# Machine-learning estimates for real and hypothetical materials

[ML-r2SCAN meta-GGA] orthorhombic BaTbKTe3 (Cmcm, no. 63): bulk modulus = 26.7 GPa
[ML-r2SCAN meta-GGA] orthorhombic Rb4Zn3H10 (Cmce, no. 64): electronic permittivity = 2.92
[ML-r2SCAN meta-GGA] tetragonal EuBi2O4I (P4/mmm, no. 123), at T = 300 K: isotopically pure lattice thermal conductivity = 6.2 W/(m K)
[ML-r2SCAN meta-GGA] monoclinic LaPdZn11 (C2/m, no. 12), (010) facet: work function = 4.01 eV